Machine-learning estimates, not calculations

crystal  symmetry  system  functional  remark  result
ZnS  -  Sn on interstitial sites in the 0 charge state, zinc-blende  estimated r2SCAN  -  activation energy for migration 0.79 eV
Ge  Fd-3m  Co on interstitial sites, q = 0, diamond-cubic  ML-HSE06  -  diffusion barrier 0.11 eV
monoclinic HfO2  -  Lu on Hf's site next to interstitial Co  ML-predicted HSE06  -  fixed-charge binding energy for Lu_Hf(-1) + Co_i(+2) → Lu_Hf–Co_i(+1) 0.66 eV
zinc-blende GaP  -  nearest-neighbour pair of substitutional Sc on the Ga site and substitutional O on the P site  ML-predicted HSE06  -  binding energy when E_F lies at mid-gap 0.74 eV
anatase TiO2  I41/amd  P on Ti's site next to interstitial vanadium (V, which isn't a vacancy)  ML-estimated hybrid DFT (HSE06)  shallow levels aren't counted  (+/0) thermodynamic transition level below the conduction band edge 0.13 eV
silicon  -  Ge_Si substitution next to Pt substituting for Si  ML-HSE06  -  E_B (neutral) 0.1 eV
4H-SiC  -  Cl on C's site next to Pt on C's site  estimated HSE06  shallow levels aren't counted  +2/+1 thermodynamic level below the CBM 1.48 eV
BN  F-43m  nearest-neighbour pair of Si substituting for B and the I-on-N substitution  ML-HSE06  shallow levels aren't counted  energy of the 0/-1 transition above the valence band top 5.54 eV
Cu2O  -  interstitial Ge atom in the 0 charge state, cuprite  ML-HSE06  -  diffusion barrier 0.51 eV
wurtzite GaN  -  Ta atom occupying a Ga site beside Be on the Ga site  estimated HSE06  shallow levels aren't counted  transition level above valence band (+1/0) 2.97 eV
zinc-blende AlAs  -  W atom occupying an Al site beside In substituting for Al  surrogate HSE06  shallow levels aren't counted  (+1/0) level measured from the valence band maximum 1.45 eV
HfZrO4  Pc  nearest-neighbor pair of a chromium atom at an interstitial site and a Sb_Hf substitution, an ordered alloy  estimated HSE06  shallow levels aren't counted  energy of the 0/-1 transition below the conduction band bottom 1.6 eV
diamond  -  Ge in place of one C atom next to a Cr_i interstitial  ML-predicted HSE06  -  energy lowering upon pairing, Ge_C(0) + Cr_i(-1) → Ge_C–Cr_i(-1) 1 eV
ZrO2  -  interstitial S atoms with charge +2, tetragonal  ML-estimated r2SCAN  -  migration barrier 1.43 eV
wurtzite AlN  -  single Li atom replacing Al in the first coordination shell of N occupying one Al site  estimated HSE06  shallow levels aren't counted  transition level above valence band (-1/-2) 3.36 eV
zircon-type HfSiO4  -  complex of B in place of one Hf atom and an extra, interstitial Cu atom  ML-predicted HSE06  -  binding energy of the pair in charge state +1 2.86 eV
fluorite CaF2  -  nearest-neighbour configuration of one C atom in place of a host F atom and Mg on the Ca sublattice  ML-predicted HSE06  -  reaction energy gain for C_F(+1) + Mg_Ca(0) → C_F–Mg_Ca(+1) 0.93 eV
tetragonal SrTiO3  -  Ga on Ti's site next to Na on Sr's site  ML-estimated HSE06  -  binding energy (positive if they attract) (Ga_Ti(-1) + Na_Sr(-1) → Ga_Ti–Na_Sr(-2)) -0.16 eV
rock-salt MgO  -  Te on the O sublattice as a nearest neighbour of N at a site normally held by O  ML-predicted HSE06  shallow levels aren't counted  distance of the +1/0 level below the conduction band 4.11 eV
α-quartz SiO2  -  Sc in interstitial configuration [+3]  ML-predicted r2SCAN  -  migration barrier 0.46 eV
SiGe, ordered as zinc blende (the real alloy is random)  -  interstitial O atom and the F-on-Si substitution side by side  surrogate HSE06  -  binding energy when E_F lies at the conduction band's bottom 1.17 eV
romarchite (SnO)  -  complex of N in place of one O atom and an extra, interstitial Fe atom  estimated HSE06  -  fixed-charge binding energy (q = +1) 0.94 eV
rhombohedral LaAlO3  R-3c  O on La's site next to interstitial O  ML-estimated HSE06  shallow levels aren't counted  transition level above valence band (-1/-3) 3.11 eV
crystalline InGaZnO4, with Ga and Zn ordered in rows  -  Y at a site normally held by In with an interstitial Cr atom as its nearest neighbour  surrogate HSE06  -  pair binding energy at total charge +3 0.15 eV